Surrogate-model predictions

orthorhombic Ag₃Sn (100) on cubic Fe₃O₄ (111)
functional: estimated r2SCAN+rVV10
ideal work of separation (W_sep): 1.96 J/m2

monoclinic CuAl (10-1) on FeB-type TiB (101)
functional: estimated r2SCAN+rVV10
ideal work of separation (W_sep): 3.88 J/m2